Estimates for ideal, clean interfaces

[surrogate r2SCAN+rVV10] P-3m1 Sb2Te(0001) on Im-3m W(100): work of separation = 2.77 J m⁻²
[surrogate r2SCAN+rVV10] P21/c Pd7Se2(001) on Fm-3m Ag(100): work of separation = 2.11 J m⁻²
[surrogate r2SCAN+rVV10] CaO2(001) (I4/mmm) with a RuSb2(101) (Pnnm) overlayer: work of separation = 1.55 J m⁻²
[surrogate r2SCAN+rVV10] Rh2O3(001) (Pbcn) with an Ag2O3(110) (Fdd2) overlayer: work of separation = 1.9 J m⁻²
[surrogate r2SCAN+rVV10] Mn2Au(001) (I4/mmm) with a HfW2(100) (Fd-3m) overlayer: work of separation = 4.51 J m⁻²
[surrogate r2SCAN+rVV10] Ni3Si(100) (Pm-3m) with a Pt(111) (Fm-3m) overlayer: work of separation = 4.92 J m⁻²
[surrogate r2SCAN+rVV10] Si(111) (Fd-3m) with a Hf2S(0001) (P63/mmc) overlayer (remark: this method failed a lab check: work of separation): work of separation = 3.65 J m⁻²
[surrogate r2SCAN+rVV10] FePt(101) (P4/mmm) with a TaN(10-10) (P-6m2) overlayer: work of separation = 1.89 J m⁻²